Estimates for ideal, clean interfaces

* Ni3B(001)/FePd(001) interface: estimated r²SCAN+rVV10 interfacial work of separation 5.04 J/m2
* P-6m2 MoP(0001) on Ibam SiSe2(100): estimated r²SCAN+rVV10 (remark: this method failed a lab check: work of separation) interfacial work of separation 2.63 J/m2
* Y2BiO2(001)/ZnAs(010) interface: estimated r²SCAN+rVV10 (remark: this method failed a lab check: work of separation) interfacial work of separation 2.06 J/m2
* Au(100)/Ba2Nb5O9(001) interface: estimated r²SCAN+rVV10 interfacial work of separation 1.68 J/m2